# Values estimated by a neural network (not first-principles results)

compound & symmetry & method & result \\
\hline
BaAg2HfS4 & I222 & ML-HSE & electronic dielectric constant 5.65 \\
Na$_6$Li$_2$MnO$_6$ (sodium lithium manganese oxide) & R$\bar{3}$, no. 148 & ML-r²SCAN & electronic part of the relative permittivity at the r²SCAN level 3.38 \\
LuY2Ga3O9 & P63cm & ML-r²SCAN & electronic dielectric constant 3.83 \\
Sr$_3$OTe$_2$ & C2/c, no. 15 & ML-HSE & electronic dielectric constant 4.86 \\
BaMg$_2$P$_2$ (barium magnesium phosphide) & P$\bar{3}$m1, no. 164 & ML-r2SCAN and r2SCAN+rVV10 & electronic dielectric constant 7.29 \\
RbVSeCl$_3$ & Pbam, no. 55 & ML-HSE & electronic dielectric constant 3.77 \\
Na$_2$AlTaO$_5$ (sodium aluminum tantalum oxide) & Pnma, no. 62 & ML-HSE & electronic dielectric constant 3.15 \\
Zr$_3$GeO$_8$ & I$\bar{4}$2m, no. 121 & ML-r²SCAN & electronic dielectric constant 4.79 \\
CsNaPuF$_6$ (cesium sodium plutonium fluoride) & P$\bar{3}$1c, no. 163 & ML-r2SCAN+U and HSE06 & electronic dielectric constant 1.98 \\
YBi$_2$O$_4$I & P4/mmm, no. 123 & ML-r²SCAN & electronic dielectric constant 5.96 \\
YLuSi$_2$O$_7$ & P2$_1$/c, no. 14 & ML-r²SCAN & electronic dielectric constant 3.08 \\
GdAmTl$_4$P$_4$S$_{14}$ & P$\bar{1}$, no. 2 & ML-r²SCAN & electronic dielectric constant 5.78 \\
Ga4SnSb2S & I-4 & ML-r²SCAN & electronic part of the relative permittivity at the r²SCAN level 15.5 \\
MgHg$_2$Cd$_2$Te$_5$ (magnesium mercury cadmium telluride) & C2, no. 5 & ML-r²SCAN & electronic part of the relative permittivity at the r²SCAN level 8.6 \\
Lu2SnO4 & Pmmn & ML-r²SCAN & electronic part of the relative permittivity at the r²SCAN level 4.83 \\
Ge$_2$NbO$_6$ & R$\bar{3}$m, no. 166 & ML-r2SCAN+U and HSE06 & electronic dielectric constant 4.06 \\
orthorhombic GdScO$_3$ & - & ML-HSE & electronic dielectric constant 4.17 \\
Mg$_2$AlSbTeSe & I222, no. 23 & ML-r2SCANh & electronic dielectric constant 6.04 \\
Li2Ti3Pd2AuIn3 & I-4m2 & ML-HSEsol & electronic dielectric constant 22.6 \\
Cs$_{10}$Cu$_5$Bi$_8$RhS$_{21}$ & R$\bar{3}$m, no. 166 & ML-r²SCAN & electronic dielectric constant 7.08 \\
RuGe$_2$F$_6$ & C2/c, no. 15 & ML-HSE & electronic dielectric constant 2.75 \\
Sr3AlAs3 & Cmce & ML-HSE & electronic dielectric constant 7.54 \\
Ca$_{15}$PaNbV$_9$Bi$_2$O$_{42}$ & P2$_1$/c, no. 14 & ML-HSE & electronic dielectric constant 4.81 \\
C36H26S4 & P-1 & ML-r2SCAN and r2SCAN+rVV10 & electronic dielectric constant 4.03 \\